Crystal	Symmetry	Case	Functional	Remark	Result
Rb6F5Cl	C2/m	-	ML-r2SCAN+rVV10	-	estimated band gap 6.1 eV
Sc-Hf-Rh compound Sc2HfRh3	P4/mmm	-	ML-r2SCAN	-	formation energy -1.0 eV per atom
Rh2P (rhodium phosphide)	Pnma	-	ML-r2SCAN	-	plasma frequency 2.9 eV
PdIr8	I4/mmm	(411) surface	ML-r2SCAN	-	surface energy 2.6 J/m²
Al2SiS	I-42d	-	ML-r2SCAN	-	static dielectric constant 12
BiGaO3/LaAl0.5Y0.5O3 interface on LSAT(001)	-	-	an ML model of a dielectric-dependent hybrid with spin–orbit coupling	this method failed a lab check	electron barrier from the first layer into the second 2.5 eV
amorphous Ta53Hf47 oxide	-	-	ML-r2SCAN with HSE06's shift	a learned potential made the glass; this method failed a lab check	estimated Tauc gap 4.8 eV
Cu2CrSe4 (copper chromium selenide)	P-42m	-	ML-HSE06 with spin–orbit coupling	-	mean electron effective mass 1.8 electron masses
CsY3Si5 (cesium yttrium silicide)	P-3m1	-	ML-PBEsol	-	bulk modulus 58 GPa
Co-Pt-Sn compound CoPtSn4	P4/mmm	-	ML-r2SCAN	-	plasma frequency 4.8 eV
SrPtTeO6	P312	(11-22) facet, from the bulk band edges	ML-HSE06	-	ionization potential 7.4 eV
Si-terminated CoSi (111) (FeSi structure)/Rh (001) interface	-	-	ML-r2SCAN+rVV10	this method failed a lab check	work of separation 4.7 J/m²
In0.25Al0.75P0.875Sb0.125/GaAs0.375Sb0.625 interface on GaSb(001)	-	-	ML-HSE06 with spin–orbit coupling	this method failed a lab check	electron barrier from the first layer into the second -0.1 eV
Ti8Ge7SiO32	I-4	-	ML-HSE06	-	formation energy -2.5 eV per atom
R-3m B13C2(0001) on I-42d ZnSiAs2(110)	-	-	ML-r2SCAN+rVV10	this method failed a lab check	work of separation 2.3 J/m²
LaY2Mn2Ga10Ge	I-4m2	-	ML-r2SCANh	-	estimated band gap 0.0 eV
NiBBi	P-1	-	ML-r2SCAN+rVV10	-	bulk modulus 56 GPa
CaAl(HAsO4)(AsO4)·2H2O	P21	-	ML-HSE06	-	estimated band gap 5.9 eV
TlVO(BiO4)	P212121	-	ML-HSE06	-	electronic permittivity 4.8
Ti12SeSb3	Pmmm	(011) facet	ML-r2SCAN	-	surface energy 1.7 J/m²
ordered BaSn0.5Ge1.5	Fmmm	-	ML-r2SCAN	-	formation energy -0.5 eV per atom
Ba3Te2O9	P63/mmc	La_Ba defect, under the most favorable growth conditions for the defect	ML-r2SCAN with HSE06 band edges	further charges may be stable	formation energy with Fermi level in mid gap 0.4 eV
CaMg2Se3	Immm	-	ML-r2SCAN	without LO-TO splitting	highest zone-center phonon frequency 257 cm⁻¹
a-HfZrScON (30.1 at.% Hf, 3.2 at.% Zr, 2.5 at.% Sc, 51.3 at.% O and 12.8 at.% N)	-	-	ML-r2SCAN+rVV10	a learned potential made the glass	density 9.1 g/cm³